Q: What does ML-DFT (r2SCAN) give for a (10-13) slab of hexagonal CuZnGe (space group P6_3/mmc)?
A: The surface energy γ is 0.62 J m⁻².